Approximate values: calculated results with some random noise added.

The value we adopt for the approximate PBE0 E_bind for Sr_{La}^{0} + H_{i}^{1+} → (Sr_{La}–H_{i})^{1+} (energy released on pairing) of Sr on La's site next to interstitial H in hexagonal La2O3 (P-3m1) (remark: the host may rearrange around Sr_La–H_i(+1)) is about 0.19 eV.
Evaluating the E_bind for Ti_{Mg}^{0} + H_{i}^{1+} → (Ti_{Mg}–H_{i})^{1+} (energy released on pairing) for H in an interstitial position paired with Mg-site Ti in periclase (MgO) with approximate HSE06 gives about 0.60 eV.
What does approximate PBE0 give for the E_bind for Ba_{Hf}^{0} + La_{Hf}^{0} → (Ba_{Hf}–La_{Hf})^{0} (energy released on pairing) of Hf-site La paired with Hf-site Ba in m-HfO2 (remark: the host may rearrange around Ba_Hf–La_Hf(0); the host may rearrange around Ba_Hf(0))? about 0.21 eV.
Within approximate HSE06, the E_bind for EF at midgap (energy released on pairing) for a B-site vacancy paired with B-site Be in BN (F-43m) (remark: Be_B–v_B can rearrange into a lower defect) comes to -0.48 eV.
